Neural-network predictions for materials that may not exist (not first-principles results):

Task: estimate the ML-HSE06 with spin–orbit coupling result for an In₀.₃₁₂₅Ga₀.₆₈₇₅As₀.₇₅Sb₀.₂₅/In₀.₁₂₅Al₀.₆₂₅Ga₀.₂₅As₀.₄₃₇₅Sb₀.₅₆₂₅ heterostructure on a (001) InP substrate (remark: this method failed a lab check).
Answer: VBM of the first layer relative to the second layer 0.04 eV

Q: What does ML-r²SCAN with HSE06 band edges give for a V₃Rh contact on BAs (110) (remark: this method failed a lab check)?
A: The Schottky barrier height for electrons is 1.34 eV.

Q: What does ML-r²SCAN give for AlLiNpS₃ [Cmcm]?
A: The effective mass of holes is 1.44 m_0.

Q: What does ML-r²SCAN+rVV10 give for the RbBr (100)/BaNiO₃ (101̄0) interface (remark: this method failed a lab check)?
A: The ideal work of separation is 0.36 J m⁻².

Q: What does ML-r²SCAN with hybrid band edges give for a-Nd₀.₆Si₀.₄O₁.₇ on top of MoS₂ monolayer (remark: a learned potential made the glass; this method failed a lab check; 4f levels left out)?
A: The conduction band offset (insulator relative to the semiconductor) is 3.41 eV.

Task: estimate the ML model of an optimally tuned hybrid with spin-orbit coupling result for NaLaP2S6 [P-31c].
Answer: predicted bandgap 4.50 eV

Task: estimate the ML-r²SCAN+rVV10 result for SrH₂Cl₄(1 1 0) surface [Fdd2].
Answer: IP 7.95 eV

Task: estimate the ML-r²SCAN with HSE06's shift result for amorphous Ni51Si49 oxynitride with 5% N (remark: a learned potential made the glass; this method failed a lab check).
Answer: predicted E_Tauc 4.75 eV